Properties predicted by machine learning for possibly hypothetical materials (not first-principles results).

ML-HSE06+D3 run on orthorhombic Zn₄Hg₈Te₉S₃ in Imm2 finished: estimated energy band gap = 0.5 eV
ML-HSE06 run on tetragonal Ca₄AgO₅ in I4/m finished: estimated energy band gap = 0.8 eV
ML-HSE06 run on monoclinic Fr₄Mn₅Te₃O₁₈ in C2/c finished: estimated energy band gap = 2.5 eV
ML-HSE06 run on CaZnSb2 in P21/m finished: estimated energy band gap = 0.0 eV